Neural-network predictions for real and hypothetical materials (not simulated directly):

With ML-r²SCAN with HSE06 band edges, we obtain for PtTe on AlGaN2(10-10) (remark: this method failed a lab check) an n-SBH of 2.24 eV.